| compound | space group | functional | resistivity times mean free path along best axis [×10⁻¹⁶ Ω m²] |
|---|---|---|---|
| ScAu3Si2 | Immm, orthorhombic | ML-r²SCAN | 18 |